Estimated by a model fitted to DFT

ML-hybrid DFT (HSE06) predicts that a Cl–Se defect pair (Cl_O–Se_O) in rutile (titanium(IV) oxide) has a pair binding energy for (Cl_O-Se_O)[5+] formed from Cl_O[+] + Se_O[4+] (positive if bound) of 0.13 eV.
ML-hybrid DFT (HSE06) predicts that a P–Re defect pair (P_Se–Re_Zn) in zinc monoselenide (ZnSe) has a pair binding energy for neutral pair from neutral constituents (positive if bound) of 2.35 eV.
surrogate hybrid DFT (HSE06) gives an In–N defect pair (In_Si–N_i) in elemental silicon (Si) a pair binding energy for neutral pair from neutral constituents (positive if bound) of 1.45 eV.
surrogate hybrid DFT (HSE06) predicts that B on Zr's site next to a vacancy of Zr in monoclinic ZrO2 (space group P21/c) has a pair binding energy for neutral pair from neutral constituents (positive if bound) of 1.16 eV.